Surrogate-model predictions

Ti3Al(0001)/AlF3(0001) stack | surrogate r²SCAN+rVV10 (remark: this method failed a lab check: work of separation) | W_sep 1.75 J m-2
Nb5B6(010)/Li(100) stack | surrogate r²SCAN+rVV10 | W_sep 2.15 J m-2
Zr(10-10)/BaTe2(112) stack | surrogate r²SCAN+rVV10 (remark: this method failed a lab check: work of separation) | W_sep 2.05 J m-2
Nb3Au(100)/BaI2(100) stack | surrogate r²SCAN+rVV10 (remark: this method failed a lab check: work of separation) | W_sep 1 J m-2
NiSi(011)/Pm(0001) stack | surrogate r²SCAN+rVV10 | W_sep 3.52 J m-2
P-6m2 NbN(10-10) on Pm-3m TmTl(110) | surrogate r²SCAN+rVV10 | W_sep 2.46 J m-2
FeB(210)/Tb(10-10) stack | surrogate r²SCAN+rVV10 | W_sep 3.6 J m-2
P63/mmc Tb(0001) on P-3m1 SrMg2Sb2(0001) | surrogate r²SCAN+rVV10 (remark: this method failed a lab check: work of separation) | W_sep 1.7 J m-2
Cu(001)–CaTiO3(001) interface | surrogate r²SCAN+rVV10 (remark: this method failed a lab check: a work of adhesion's change between two substrates) | W_sep 0.97 J m-2
LuRh2(110)/YPd3(111) stack | surrogate r²SCAN+rVV10 | W_sep 3.17 J m-2
P-3m1 Ag2F(01-11) on P3121 BaZnO2(01-12) | surrogate r²SCAN+rVV10 (remark: this method failed a lab check: work of separation) | W_sep 1.23 J m-2
Gd2BiO2(001)/Nb3Te4(10-10) stack | surrogate r²SCAN+rVV10 | W_sep 1.75 J m-2